Surrogate-model predictions for materials that may not exist.

Calculations on the Ru(10-10)/1L-phosphorene junction with ML-r2SCAN+rVV10 yield a unrelaxed work of separation of 5.21 J/m².
With ML-r2SCAN+rVV10, we obtain for the Ni(100)/1L-SnO junction a unrelaxed work of separation of 2.00 J/m².
With ML-r2SCAN+rVV10, we obtain for the AuAl2(111)/1L-PdSe2 junction a unrelaxed work of separation of 2.08 J/m².
Calculations on the ZrTe2/1L-ZrNCl junction with ML-r2SCAN+rVV10 yield a unrelaxed work of separation of 0.21 J/m².